Properties predicted by machine learning for possibly hypothetical materials.

compound; theory; remark; electron barrier [eV]
amorphous YNO4 on GaN; ML-r2SCAN with hybrid band edges; "a learned potential made the glass; this method failed a lab check"; 1.8
amorphous Y0.8Si0.2O1.6/single-layer MoS2 insulator-semiconductor interface; ML-r2SCAN with hybrid band edges; "a learned potential made the glass; this method failed a lab check"; 3.5
amorphous Ta2Ge2O7/single-layer WSe2 insulator-semiconductor interface; ML-r2SCAN with hybrid band edges; "a learned potential made the glass; this method failed a lab check"; 0.5
amorphous N0.8Pr0.2O2.3 on GaN; ML-r2SCAN with hybrid band edges; "a learned potential made the glass; this method failed a lab check; 4f levels left out"; 2.5